# Approximate values from a learned model for materials that may not exist (not first-principles results)

We ran ML-r²SCAN on Na in the Ru matrix (T = 900 K) and found that its free energy of segregation to grain boundaries is -0.92 eV.

We ran ML-r²SCAN on Li in W at 550 K and found that its free energy of segregation to grain boundaries is -0.83 eV.

We ran ML-r²SCAN on V in the Ta matrix (T = 500 K) and found that its free energy of segregation to grain boundaries is -0.36 eV.

When Zn in the Ag matrix (T = 400 K) is calculated with ML-r²SCAN, the free energy of segregation to grain boundaries is -0.13 eV.

When Hg in the Al matrix (T = 700 K) is calculated with ML-r²SCAN, the free energy of segregation to grain boundaries is -0.42 eV.

When In in the Al matrix (T = 500 K) is calculated with ML-r²SCAN, the free energy of segregation to grain boundaries is -0.51 eV.

We ran ML-r²SCAN on Tl in Ag at 600 K and found that its free energy of segregation to grain boundaries is -0.24 eV.

When H in Mo at 800 K is calculated with ML-r²SCAN, the free energy of segregation to grain boundaries is -0.81 eV.